Estimates for ideal, clean interfaces

Task: estimate the ML-predicted r2SCAN+rVV10 result for AuZn (100) grown on NiSi (011).
Answer: interfacial work of separation 2.62 J/m^2

Task: estimate the ML-predicted r2SCAN+rVV10 result for P63/mmc Os(10-10) on Fm-3m ZrN(100).
Answer: interfacial work of separation 3.61 J/m^2

Task: estimate the ML-predicted r2SCAN+rVV10 result for V5Si3 (101) grown on HfH2 (101).
Answer: interfacial work of separation 3.21 J/m^2

Q: What does ML-predicted r2SCAN+rVV10 give for I-42d CdSnP2(100) on Fm-3m CaS(100)?
A: The interfacial work of separation is 0.38 J/m^2.

Q: What does ML-predicted r2SCAN+rVV10 give for Cmc21 MoP2(010) on P42/mnm MoO2(100)?
A: The interfacial work of separation is 1.51 J/m^2.

Task: estimate the ML-predicted r2SCAN+rVV10 result for In (001) grown on trigonal SiO2 (01-11) (remark: this method failed a lab check: work of separation).
Answer: interfacial work of separation 0.96 J/m^2

Task: estimate the ML-predicted r2SCAN+rVV10 result for LiPb (11-20) grown on Mg (0001).
Answer: interfacial work of separation 1 J/m^2

Q: What does ML-predicted r2SCAN+rVV10 give for Dy (10-10) grown on CoSi2 (110)?
A: The interfacial work of separation is 3.85 J/m^2.

Q: What does ML-predicted r2SCAN+rVV10 give for As (0001) grown on Sb2Te (0001)?
A: The interfacial work of separation is 0.32 J/m^2.

Task: estimate the ML-predicted r2SCAN+rVV10 result for PdHg (111) grown on MgCu2 (100).
Answer: interfacial work of separation 2.83 J/m^2

Task: estimate the ML-predicted r2SCAN+rVV10 result for hexagonal CdS (10-10) grown on AgCd2GaS4 (010).
Answer: interfacial work of separation 1.07 J/m^2

Q: What does ML-predicted r2SCAN+rVV10 give for C2/m NbTe2(20-1) on Fd-3m NdPt2(111)?
A: The interfacial work of separation is 1.71 J/m^2.

Task: estimate the ML-predicted r2SCAN+rVV10 result for TaO2 (100) grown on Ti3InN (111).
Answer: interfacial work of separation 2.94 J/m^2

Task: estimate the ML-predicted r2SCAN+rVV10 result for the TiAl (101)–AlPO4 (10−12) interface (remark: this method failed a lab check: a work of adhesion's change between two substrates).
Answer: interfacial work of separation 1.16 J/m^2

Task: estimate the ML-predicted r2SCAN+rVV10 result for IrO2 (100) grown on hexagonal ZnS (10-10) [4H polytype] (remark: this method failed a lab check: work of separation).
Answer: interfacial work of separation 0.93 J/m^2

Task: estimate the ML-predicted r2SCAN+rVV10 result for Pm-3m LaSn3(110) on Pm-3m ErMg(110).
Answer: interfacial work of separation 2.11 J/m^2